Estimates, from a fitted model

For each compound: ML-estimated volume per atom [Å³]; ML-estimated Young's modulus [gigapascals]; ML-estimated formation energy [eV/atom]
K2MgH12Se2O14: 11.14 32.2 -1.3
VMn2NaF11: 13.32 46.4 -2.9
SrRu0.67Mn0.33O3: 12.15 155 -2.2
RhLuS2: 18.69 107 -1.5
Al0.05Au0.95: 16.77 69 -0.03
Bi2Ca2Er: 30.6 66 -1.0